Estimates, from a fitted model

Short answer: ML-estimated second-order elastic constant C11 of niobium bromide (NbBr) is 161 GPa.
The ML-estimated elastic constant C11 of barium sodium fluoride (BaNaF<sub>3</sub>) is 99 GPa.
Q: What is the ML-estimated elastic constant C11 of Ca<sub>3</sub>Pb<sub>2</sub>Br<sub>2</sub>F<sub>8</sub>?
A: 120 GPa.